Surrogate-model predictions

ML-predicted r²SCAN+rVV10 gives Pd(111) on YF3(010) (β-YF3 structure) (remark: this method failed a lab check: a work of adhesion's change between two substrates) a work of separation of 0.52 J/m².
ML-predicted r²SCAN+rVV10 predicts that Ir2P(100) on Ni3Sn4(100) has a work of separation of 4.02 J/m².
ML-predicted r²SCAN+rVV10 gives YPd3(110) on WC(10-10) a work of separation of 3.5 J/m².
ML-predicted r²SCAN+rVV10 predicts that Ti2AlN(10-10) on rhombohedral CuAlO2(01-12) (remark: this method failed a lab check: work of separation) has a work of separation of 0.92 J/m².
ML-predicted r²SCAN+rVV10 predicts that Ba2PdF6(100) on PtAs2(100) has a work of separation of 0.83 J/m².
ML-predicted r²SCAN+rVV10 predicts that Sn(110) on InP(110) (remark: this method failed a lab check: work of separation) has a work of separation of 0.86 J/m².
ML-predicted r²SCAN+rVV10 gives NbB2(0001) on BaSrTi2O6(110) [perovskite (100)] (remark: this method failed a lab check: work of separation) a work of separation of 2.93 J/m².
ML-predicted r²SCAN+rVV10 gives SnO(001) on Cd2GeAs4(001) a work of separation of 0.34 J/m².
ML-predicted r²SCAN+rVV10 gives ZrPtGe(100) on BaMoO4(101) (remark: this method failed a lab check: work of separation) a work of separation of 1.77 J/m².
ML-predicted r²SCAN+rVV10 gives TiO2(100) (P4_2/mnm) on CsHgF3(100) a work of separation of 0.93 J/m².
ML-predicted r²SCAN+rVV10 predicts that BaPd(111) on Pm(0001) has a work of separation of 1.72 J/m².
ML-predicted r²SCAN+rVV10 gives As(0001) on Bi2O2S(011) (remark: this method failed a lab check: work of separation) a work of separation of 0.35 J/m².
ML-predicted r²SCAN+rVV10 gives Ca2V2O7(001) on NaCl(110) a work of separation of 0.61 J/m².
ML-predicted r²SCAN+rVV10 predicts that a film of Ce(111) on W2C(101) (remark: this method has passed no lab check, and failed one on pairs that react) has a work of separation of 3.98 J/m².
ML-predicted r²SCAN+rVV10 gives hexagonal C(0001) on rhombohedral CuAlO2(01-12) (remark: this method failed a lab check: work of separation) a work of separation of 0.36 J/m².
ML-predicted r²SCAN+rVV10 gives CrN(100) on Ba3P4(110) a work of separation of 1.03 J/m².
ML-predicted r²SCAN+rVV10 predicts that a film of CuPd(110) on Ta2O5(110) (remark: this method failed a lab check: a work of adhesion's change between two substrates) has a work of separation of 1.21 J/m².
ML-predicted r²SCAN+rVV10 predicts that TiIr3(110) on Cu3TaS4(110) (remark: this method failed a lab check: work of separation) has a work of separation of 2.29 J/m².
ML-predicted r²SCAN+rVV10 gives P63/mmc Hf(10-10) on I41/a BaMoO4(101) (remark: this method failed a lab check: work of separation) a work of separation of 1.65 J/m².
ML-predicted r²SCAN+rVV10 predicts that ZrGe2(001) on ZnAs(010) (remark: this method failed a lab check: work of separation) has a work of separation of 1.33 J/m².
ML-predicted r²SCAN+rVV10 predicts that Pd3S(111) on MgI2(0001) (remark: this method failed a lab check: work of separation) has a work of separation of 0.49 J/m².
ML-predicted r²SCAN+rVV10 gives a film of V(110) on MoSi2(110) (remark: this method has passed no lab check, and failed one on pairs that react) a work of separation of 4.9 J/m².
ML-predicted r²SCAN+rVV10 predicts that Mo3B2(201) on CsCl(100) (remark: this method failed a lab check: work of separation) has a work of separation of 0.82 J/m².
ML-predicted r²SCAN+rVV10 gives P4mm BaTiO3(100) on Pmn21 Te2SO7(010) a work of separation of 0.26 J/m².